Surrogate-model predictions (not simulated directly):

Calculations on PrNi2Pt3 (P6/mmm) with ML-r²SCAN yield an imaginary dielectric function ε2 (interband only) at 1.25 eV of 41.3.

With ML-r²SCAN, we obtain for CaSiAl4 (R-3m) an imaginary dielectric function ε2 (interband only) at 1.25 eV of 42.3.

Calculations on Y7Zn2Al2 (Imm2) with ML-r²SCAN yield an imaginary dielectric function ε2 (interband only) at 1.25 eV of 27.2.

Calculations on Sr2WIr3P4 (P-4m2) with ML-r²SCAN yield an imaginary dielectric function ε2 (interband only) at 1.25 eV of 21.9.

With ML-r²SCAN, we obtain for Ga4Zn3 (I4/mmm) an imaginary dielectric function ε2 (interband only) at 1.25 eV of 57.4.

With ML-r²SCAN, we obtain for BaCo2Al (P63/mmc) an imaginary dielectric function ε2 (interband only) at 1.25 eV of 17.1.

Calculations on Ti2PtZn (P4/mmm) with ML-r²SCAN yield an imaginary dielectric function ε2 (interband only) at 1.25 eV of 27.3.

Calculations on ZrScSe2 (I4/mmm) with ML-r²SCAN yield an imaginary dielectric function ε2 (interband only) at 1.25 eV of 13.0.

Calculations on Al2RuGe (P21/m) with ML-r²SCAN yield an imaginary dielectric function ε2 (interband only) at 1.25 eV of 16.0.

With ML-r²SCAN, we obtain for Ag2Pd9Ir (P4/mmm) an imaginary dielectric function ε2 (interband only) at 1.25 eV of 39.4.

With ML-r²SCAN, we obtain for Sc3IrS (Cmcm) an imaginary dielectric function ε2 (interband only) at 1.25 eV of 22.8.

Calculations on ZrRuPtAl (F-43m) with ML-r²SCAN yield an imaginary dielectric function ε2 (interband only) at 1.25 eV of 14.8.